Source of all values: a machine-learned model estimating the named method's output, not calculations or measurements. Some random noise has been added.

Turning to vanadium at an interstitial site attached to a cluster of four Ge substituted next to a vacancy in Si, the ML-HSE06 interstitial binding energy (relative to the existing neutral cluster and a distant neutral interstitial, positive if bound) amounts to 3.0 eV.
Entry for one W atom in an interstitial position at the buried interface of amorphous Lu0.8Ti0.2O1.6-covered Si(001) (remark: an idealized interface; a learned potential made the glass): ML-r2SCAN segregation energy (minimum dopant energy over interface sites minus its energy within the semiconductor) = -0.3 eV.
As for the Pt(111)/Al2SiO5(001) (andalusite structure) boundary decorated with 5.7 O atoms per square nanometre (remark: this method failed a lab check: a work of adhesion's change between two substrates), the work of separation after relaxation with ML-r2SCAN+rVV10 comes out at 1.0 J/m2.
The entry for Ag(111) on Ta-ended TaN(10-12) (tungsten carbide structure) with C at an areal density of 9.4 nm^-2 where the two meet (remark: not checked against measurements) records the ML-r2SCAN interfacial work of separation as about 1.4 J/m².
Applied to the interface between TiN(001) and rutile-type TiO2(100) containing Si at an areal density of 4.9 nm^-2 (remark: this method failed a lab check: a work of adhesion's change between two substrates), ML-r2SCAN+rVV10 gives the impurity-modified work of separation as 0.54 J/m2.
ML-r2SCAN puts the best-site segregation energy for the Sn-on-Si substitution sitting between the Ga (α-gallium) film and the Si(001) surface (remark: an idealized interface) at -0.5 eV.
ML-r2SCAN+rVV10 predicts the work of adhesion (energy per area to part the interface into relaxed surfaces, leaving the impurity where the energy is lower) for the Nb(110)/rock salt-type LiF(110) interface after the addition of N at a coverage of 3/4 ML (remark: this method failed a lab check: a work of adhesion's change between two substrates) to be 1.10 J/m².
ML-HSE06 puts the interstitial trapping energy (energy before capture minus energy after, neutral charge states throughout) for the complex formed when a single Fe interstitial joins a vacancy with four C on neighbouring lattice sites in Ge (Fd-3m) at 2.1 eV.
Our ML-r2SCAN+rVV10 estimate of the relaxed interfacial work of separation for Mg(0001) on rock salt-type TiC(001) with 5.8e14 Ti atoms per square centimetre between them (remark: this method has passed no lab check, and failed one on pairs that react) is about 1.9 J/m2.
Evaluating the defect binding energy (pair and separate parts all uncharged, positive means bound) for Be substituting for Zr and a single Br atom replacing O on neighbouring sites in ZrSiO4 (I41/amd) with ML-HSE06 gives 7.5 eV.
The predicted binding energy (energy released when two neutral defects form a neutral pair) for CaF2 (Fm-3m) with a vacancy left by a missing F atom sitting right next to the C-on-Ca substitution, using ML-HSE06, is about 0.55 eV.
